Crystal	Symmetry	System	Functional	Ionization potential (IP) [eV]
Rb2LaNpSe4	P2/m	(11-1) surface, from the bulk band edges	ML-r2SCAN+rVV10	3.57